| Compound | Space group | System | Method | Remark | Result |
|---|---|---|---|---|---|
| K3CeAc3S8 | R-3m | - | ML-r²SCAN+rVV10 | - | hole mass 2.44 m_e |
| Ba2NpUNi5O12 | P-1 | - | ML-HSE06 | - | predicted band gap 2.65 eV |
| Hf6CoCu | C2/m | (001) surface plane | ML-r2SCAN | - | surface energy 1.86 J/m2 |
| Ba4Ru3O10 | Cmce | - | ML-r2SCAN | - | hole mass 5.9 m_e |
| C14H8Mg2N2O10 | P2_1/c | - | ML-r²SCAN+rVV10 | - | electron effective mass 8.5 m_e |
| non-crystalline Ge45Si11Sb5Te30S9 | - | - | ML-HSE06 | a learned potential made the glass | predicted gap without tail states 1.42 eV |
| AlTi7N8 | Fm-3m | nitrogen diffusion via vacancies, path: the easiest | ML-r²SCAN on a learned potential's paths | - | migration barrier 3.59 eV |
| a-Ti0.8Nb0.2O2.1 on InGaAs2 | - | - | ML-r²SCAN with hybrid band edges | a learned potential made the glass; this method failed a lab check | electron barrier 1.44 eV |
| Lu2Ta27Si6B27C4 | Amm2 | - | ML-r2SCAN | - | plasma frequency 3.18 eV |
| La3NiAsTe7 | P1 | - | ML-r2SCAN | - | electron effective mass 0.82 m_e |
| non-crystalline (Al2O3)0.53(Lu2O3)0.47 | - | - | ML-r2SCAN | a learned potential made the glass | static dielectric constant 11.6 |
| RbInTi2O6 | C2/c | (110) surface, from the bulk band edges | ML-r2SCAN | - | ionization potential 6.65 eV |